crystal & symmetry & case & method & remark & result \\
\hline
CaYAl(100) & Pbcm & - & ML-RPBE & - & chlorine adsorption energy calculated with the RPBE functional -2.8 eV \\
Se70Ga24As6 glass & - & - & ML-r2SCAN with HSE06's shift & a learned potential made the glass; this method failed a lab check & estimated Tauc gap 1.4 eV \\
Y16Al15RuO48 & P-1 & neutral V_O, O-rich & ML-DFT (r2SCAN) & - & ΔEf 5.4 eV \\
suanite (Mg2B2O5) & - & (10-4) surface plane, from the bulk band edges & ML-DFT (r2SCAN) & - & valence band maximum below the vacuum level 7.0 eV \\